formula & symmetry & case & method & remark & result \\
\hline
Al$_2$ScGaO$_3$N$_2$ & Cmcm & - & ML-r2SCAN & - & formation enthalpy -2.37 eV per atom \\
Fe$_8$Bi$_{10}$O$_{27}$ & Cm & - & ML-HSE06 & - & predicted electronic band gap 3.17 eV \\
LiF(001)/Au(111) interface & - & - & ML-r²SCAN+rVV10 with HSE06 band edges & - & Schottky barrier Φ$_n$ 6.63 eV \\
β-gallia-structured Ga$_2$O$_3$(010)/K(110) interface & - & - & ML-r²SCAN+rVV10 with HSE06 band edges & - & Schottky barrier Φ$_n$ 0.51 eV \\
Pd$_2$CaSi$_2$ & I4/mmm & diffusion of interstitial palladium, path: the easiest & ML-r²SCAN on a learned potential's paths & - & E$_{mig}$ 0.55 eV \\
amorphous Te-Ge-Ga (33 at.% Ge and 9 at.% Ga, balance Te) & - & - & ML-r²SCAN+rVV10 & a learned potential made the glass & Young modulus 26.2 GPa \\
Sc$_2$O$_3$ (013) surface & Fddd & - & ML-r²SCAN+rVV10 & - & VBM depth below vacuum 6.15 eV \\
GaAu$_2$Ca & Pnma & - & ML-r2SCAN & - & plasma energy ħω_p 3.46 eV \\
Cs2ZrBiSbTe6 & C2/m & neutral Sb vacancy, Sb-rich & ML-r²SCAN+rVV10 & - & E$_{form}$ 2.03 eV \\
Al$_{12}$Ca & Fm$\bar{3}$m & - & ML-r2SCAN & - & plasma energy ħω_p 6.64 eV \\
GaLa$_2$RbTe$_5$ & I4/mcm & - & ML-HSE06 & - & predicted electronic band gap 0.78 eV \\
SiO$_2$/HfO$_2$ (amorphous, oxide dipole layer with Ho/Pr = 50/50) & - & - & ML-r2SCAN & a learned potential made the glass; this method failed a lab check; the HfO2 is largely crystalline & gate threshold voltage shift -0.489 V \\
Sn$_3$As$_2$ & Cmcm & - & ML-PBEsol & - & formation enthalpy -0.05 eV per atom \\
amorphous boron silicon titanium aluminum oxide (B$_{0.46}$Si$_{0.31}$Ti$_{0.12}$Al$_{0.11}$O$_{1.715}$) & - & - & ML-r²SCAN with HSE06's shift & a learned potential made the glass; this method failed a lab check & predicted Tauc bandgap E$_g$ 4.82 eV \\
I4/mcm W5Si3(110) on P212121 GeF2(101) & - & - & ML-r²SCAN+rVV10 with HSE06 band edges & this method failed a lab check & Schottky barrier Φ$_n$ 2.59 eV \\
Al$_2$O$_3$ covered by crystalline Pt$_3$La & - & - & ML-r2SCAN & a learned potential made the glass; this method failed a lab check & effective work function 4.33 eV \\
Ga$_2$CaN$_2$ & P$\bar{6}$m2 & - & ML-r2SCAN & - & electron effective mass m* 0.182 mₑ \\
ZnNiMn (031) surface & Imm2 & - & ML-r2SCAN & - & surface energy σ 1.74 J m⁻² \\
MnTi$_2$C & P6$_3$/mmc & pair of Mn_Ti and Ti_Mn antisite defects, charge: 0 & ML-r2SCAN & - & site-exchange energy for two neighboring atoms 1.18 eV \\
amorphous gallium silicon titanium aluminum oxide (Ga$_{0.49}$Si$_{0.23}$Ti$_{0.19}$Al$_{0.09}$O$_{1.71}$) & - & - & ML-r2SCAN & a learned potential made the glass & low-frequency dielectric constant 10.1 \\
Ni$_8$BAs$_2$ (201) surface & C2/m & - & ML-r²SCAN+rVV10 & - & surface energy σ 1.89 J m⁻² \\
amorphous Sb73Ca27 oxynitride with 52% N & - & - & ML-r²SCAN+rVV10 & a learned potential made the glass & Young modulus 58 GPa \\
Pb$_2$AgK$_3$O$_6$ & P4$_2$/mnm & - & ML-r²SCAN, quasi-harmonic to first order & - & r²SCAN orientation-averaged coefficient of linear thermal expansion at 300 K 16.3 ppm/°C \\
monolayer WSSe (S side down) on PtTe2 & - & - & ML-r²SCAN+rVV10 & - & work of adhesion W$_{adh}$ for rigid separation 0.29 J m⁻² \\